Estimated by a model fitted to DFT

* AlN (P63mc), Ti migration by the interstitial mechanism, wurtzite, charge 0: estimated HSE06 migration barrier 2.09 eV
* Ag (Fm-3m), Nb migration by the vacancy mechanism, fcc, on Ag's site, paired with a vacancy of Ag: estimated r²SCAN migration barrier 0.64 eV
* wurtzite BeO, vanadium interstitial migration, doubly positive: ML-estimated r²SCAN migration barrier 1.83 eV
* ordered crystalline InGaZnO4, As interstitial migration, net charge +5: ML-predicted HSE06 migration barrier 1.95 eV
* Cu2O (Pn-3m), Mn migration by the interstitial mechanism, cuprite, charge 0: ML-HSE06 migration barrier 0.3 eV
* tetragonal ZrO2, migration of the Cl_{O}–Vac_{O} pair, singly positive: ML-predicted r²SCAN migration barrier 2.54 eV
* fluorite-type NiSi2, migration of the S_{Si}–Vac_{Si} pair: estimated r²SCAN migration barrier 1.48 eV
* zircon-type ZrSiO4, migration of the Se_{O}–Vac_{O} pair, doubly positive: estimated r²SCAN migration barrier 2.72 eV
* In2O3 (Ia-3), Nb migration by the vacancy mechanism, bixbyite, on In's site, paired with a vacancy of In, charge -1: estimated r²SCAN migration barrier 3.03 eV
* AlAs (F-43m), Be migration by the interstitial mechanism, zinc-blende, charge +2: surrogate HSE06 migration barrier 0.59 eV
* La2O3 (P-3m1), Pd migration by the interstitial mechanism, hexagonal, charge +2: ML-r²SCAN migration barrier 1.5 eV
* zinc telluride ZnTe, Al interstitial migration, singly positive: ML-estimated r²SCAN migration barrier 1.01 eV